ML-r²SCAN with HSE06 band edges gives Cu-site Mg (MgCu) in tetragonal Sm2CuO4 in I4/mmm, #139 (remark: further charges may be stable; 4f levels left out) a transition level ε(0/+) measured from the VBM of 0.96 eV.
ML-r²SCAN with HSE06 band edges gives O-site Br (BrO) in triclinic ordered Hf0.5Zr0.5O2 in P-1, #2 (remark: further charges may be stable) a transition level ε(0/+) measured from the VBM of 4.79 eV.
ML-r²SCAN+rVV10 with HSE06 band edges gives Cl on P's site in Al4GaAsP4 in P-42m (remark: further charges may be stable) a transition level ε(0/+) measured from the VBM of 1.76 eV.
ML-r²SCAN with HSE06 band edges gives Ge-site Co (CoGe) in tetragonal CdGeN2 in I-42d, #122 (remark: further charges may be stable) a transition level ε(0/+) measured from the VBM of 1.24 eV.
ML-HSE06 gives Al-site Si (SiAl) in monoclinic GaAl2N3 in Cm, #8 (remark: further charges may be stable) a transition level ε(0/+) measured from the VBM of 4.68 eV.
ML-r²SCAN with HSE06 band edges predicts that O-site I (IO) in trigonal Ba3ZnNb2O9 in P-3m1, #164 (remark: further charges may be stable) has a transition level ε(0/+) measured from the VBM of 3.82 eV.
ML-r²SCAN with HSE06 band edges gives F on O's site in ZnGaON in Pca21 (remark: further charges may be stable) a transition level ε(0/+) measured from the VBM of 2.67 eV.
ML-r²SCAN with HSE06 band edges gives C on O's site in SrZn2O3 in Immm (remark: further charges may be stable) a transition level ε(0/+) measured from the VBM of 1.53 eV.
ML-r²SCAN with HSE06 band edges predicts that C on N's site in MgGa2GeN4 in I-42m (remark: further charges may be stable) has a transition level ε(0/+) measured from the VBM of 0.21 eV.
ML-r²SCAN with HSE06 band edges predicts that a Hf interstitial (Hf_i) in orthorhombic MgBeHfO4 in Pnma, #62 (remark: further charges may be stable) has a transition level ε(0/+) measured from the VBM of 5.52 eV.
ML-HSE06 gives Mg-site Al (AlMg) in hexagonal MgTe in P63mc, #186 (remark: further charges may be stable) a transition level ε(0/+) measured from the VBM of 2.86 eV.
ML-HSE06 gives a S-site vacancy (VS) in hexagonal Ca4MnCu3S6 in P63, #173 (remark: further charges may be stable) a transition level ε(0/+) measured from the VBM of 0.82 eV.
ML-HSE06 predicts that Sb-site Si (SiSb) in monoclinic InSbO4 in P21/c, #14 (remark: further charges may be stable) has a transition level ε(0/+) measured from the VBM of 0.72 eV.
ML-HSE06 gives Cl on O's site in SrCaO2 in I41/amd (remark: further charges may be stable) a transition level ε(0/+) measured from the VBM of 5.07 eV.
ML-DD-RSH-CAM gives V on Ta's site in BiTa7O19 in P-6c2 (remark: further charges may be stable) a transition level ε(0/+) measured from the VBM of 1.01 eV.
ML-r²SCAN with HSE06 band edges predicts that O-site Mo (MoO) in tetragonal Gd2O2ICl in P4mm, #99 (remark: further charges may be stable) has a transition level ε(0/+) measured from the VBM of 2.40 eV.
ML-r²SCAN with HSE06 band edges predicts that an interstitial H atom (H_i) in orthorhombic ThHf2N4 in Pnma, #62 (remark: further charges may be stable) has a transition level ε(0/+) measured from the VBM of 1.29 eV.
ML-HSE06 predicts that an interstitial H atom (H_i) in monoclinic HfW2O8 in C2/c, #15 (remark: further charges may be stable) has a transition level ε(0/+) measured from the VBM of 3.79 eV.
ML-HSE06 predicts that interstitial H in Na2SrZnSnS5 in I-42m (remark: further charges may be stable) has a transition level ε(0/+) measured from the VBM of 2.15 eV.
ML-HSE06 gives interstitial Cd in Mg2Cd3Se5 in I-4m2 (remark: further charges may be stable) a transition level ε(0/+) measured from the VBM of 2.16 eV.
ML-HSE06 gives interstitial S in Zn4HgS5 in I-4m2 (remark: further charges may be stable) a transition level ε(0/+) measured from the VBM of 0.58 eV.
ML-DD-RSH-CAM gives Lu-site Hf (HfLu) in orthorhombic PbLu2S4 in Pnma, #62 (remark: further charges may be stable) a transition level ε(0/+) measured from the VBM of 2.60 eV.
ML-HSE06 predicts that F on O's site in Mg2GeO4 in Fd-3m (remark: further charges may be stable) has a transition level ε(0/+) measured from the VBM of 4.20 eV.
ML-r²SCAN+rVV10 with HSE06 band edges predicts that Mg-site Er (ErMg) in monoclinic ordered MgTe0.5Se0.5 in Cm, #8 (remark: further charges may be stable; 4f levels left out) has a transition level ε(0/+) measured from the VBM of 2.68 eV.